ML estimates for materials that may not exist.

Compound & Symmetry & Functional & Poisson's coefficient ν \\
\hline
Sc8Ti15Al3Ga4 & P4/mmm & ML-DFT (r2SCAN) & 0.261 \\
MgOPSm & #166 & ML-DFT (r2SCAN) & 0.243 \\